AgZn on a-SiO₂
functional: ML-r2SCAN
remark: a learned potential made the glass
rigid work of separation: 0.1 J/m²

crystalline Pt₃VC₄ on a-ZrO₂, interfacial oxygen 2 nm⁻²
functional: ML-r2SCAN
remark: a learned potential made the glass
rigid work of separation: 3.0 J/m²

crystalline TiZrC₂ on a-ZrO₂, interfacial oxygen 7 nm⁻²
functional: ML-r2SCAN
remark: a learned potential made the glass
rigid work of separation: 3.3 J/m²

Al₃Co on a-HfSiO₄
functional: ML-r2SCAN
remark: a learned potential made the glass
rigid work of separation: 1.0 J/m²

Mo₃Co on a-Al₂O₃
functional: ML-r2SCAN
remark: a learned potential made the glass
rigid work of separation: 2.3 J/m²

AlPb on a-ZrO₂, interfacial oxygen 2 nm⁻²
functional: ML-r2SCAN
remark: a learned potential made the glass
rigid work of separation: 2.2 J/m²

Mg₃La on a-HfO₂
functional: ML-r2SCAN
remark: a learned potential made the glass
rigid work of separation: 2.3 J/m²

Zr₃Sr on a-ZrO₂
functional: ML-r2SCAN
remark: a learned potential made the glass
rigid work of separation: 3.2 J/m²